To the reader: each result here is what a machine-learned model estimates the named functional would give, not a calculation or measurement. Some random noise has been added.

System: the Os(0001)/Pd2Si(11-21) boundary decorated with 0.38 ML of Ti (remark: this method has passed no lab check, and failed one on pairs that react); functional: estimated r²SCAN+rVV10; relaxed film-substrate work of separation: 4.1 J/m².
Method: estimated DFT (r2SCAN); property: energy of segregation (dopant at the optimal interface site minus dopant in the semiconductor); structure: the Zn_Si substitutional defect at the buried interface of V3B2-covered Si(001) (remark: an idealized interface); value: -2.17 eV.
Question: For the W–F complex (W(i)–F(i)) in zinc-blende Si0.5Ge0.5 (an ordered alloy), what is the E_b (neutral defects, positive means attraction) in estimated hybrid DFT (HSE06)? Answer: 1.4 eV.
The estimated hybrid DFT (HSE06) number for the complex binding energy (neutral pair from neutral constituents, positive means attraction) of the gold–platinum complex (Au$_{\mathrm{Si}}$–Pt$_{\mathrm{i}}$) in zinc-blende Si$_{0.5}$Ge$_{0.5}$ (ordered arrangement of the alloy atoms) is 1.34 eV.
Turning to the Ti_i defect held at a single As3V defect in diamond-cubic Ge (Fd-3m), the estimated hybrid DFT (HSE06) interstitial detachment energy (cost of moving the added interstitial far from the cluster, all species neutral) amounts to 2.36 eV.
For Te on the Si sublattice at the interface between a-TiO2 and Si(001) (remark: an idealized interface; a learned potential made the glass), the segregation energy per atom (most stable interface position minus a position inside the semiconductor) expected from estimated DFT (r2SCAN) is -1.2 eV.
The estimated DFT (r2SCAN) number for the interface segregation energy (referenced to the dopant inside the semiconductor, negative if the best interface site attracts it) of interstitial Ru at the buried interface of Zr3Si2 (U3Si2 type)-covered Ge(111) (remark: an idealized interface) is about -2.4 eV.
The short answer is that the estimated hybrid DFT (HSE06) pairing energy (positive means attraction) for neutral defects for the (Bi_Hf–Te_O) defect complex in zircon-type hafnium orthosilicate is about 0.7 eV.
Within estimated hybrid DFT (HSE06), the binding energy Eb for neutral defects (positive means attraction) for H on S's site next to interstitial Co in 2H-WS2 (P63/mmc) comes to 0.33 eV.
The estimated hybrid DFT (HSE06) prediction for the association energy (neutral defects, positive = bound) of interstitial Mo next to interstitial Pt in diamond-cubic Ge (Fd-3m) is 1.21 eV.
What does estimated hybrid DFT (HSE06) give for the incremental binding energy (separate cluster and interstitial minus the combined complex, all neutral) of interstitial Ti added to a dopant-vacancy complex of composition Se4V in diamond cubic Si (Fd-3m)? about 0.4 eV.
The estimated r²SCAN+rVV10 value of the relaxed adhesion energy (work per area to split the interface, minimized over which surface keeps the impurity) for HfC(110) covered first with 0.39 ML of S and then with Al(111) (remark: this method has passed no lab check, and failed one on pairs that react) is about 2.1 J/m².
In the case of a Cu–vacancy defect pair (CuSn–VO) in α-tin monoxide (P4/nmm, No. 129), the association energy (energy released on pairing) for neutral defects from estimated hybrid DFT (HSE06) is 1.8 eV.
Estimated r²SCAN+rVV10 predicts the work of separation for an interface holding Si at 3/4 monolayer coverage between Bi(0001) and BiOCl(001) (remark: this method failed a lab check: a work of adhesion's change between two substrates) to be 0.4 J/m².
Our estimated hybrid DFT (HSE06) estimate of the binding energy (cost of moving the two defects far apart, all species neutral) for an empty Mo lattice site with Sn occupying one Te site as its nearest neighbour in 1L MoTe2 is 1.7 eV.
For vanadium at an interstitial site next to substitutional phosphorus on the titanium site in tetragonal STO (I4/mcm), estimated hybrid DFT (HSE06) gives the binding energy Eb for neutral pair from neutral constituents (positive if bound) as about 2.71 eV.
When Pd(111) bonded to TiN(110) with a sheet density of 1.2e15 Si atoms per cm² in between (remark: this method has passed no lab check, and failed one on pairs that react) is treated with estimated r²SCAN+rVV10, the relaxed separation energy per unit area is about 3.63 J/m².
